A fitted model's guesses for materials that may not exist (not simulated directly):

With ML-r2SCAN meta-GGA, we obtain for Pd4SiP10 (P21) a zero-point energy of 52.5 meV per atom. With ML-r2SCAN meta-GGA, we obtain for orthorhombic Ni4Rh3Ir4 (Immm, #71) a cohesive energy (E_coh) of 5.77 eV per atom.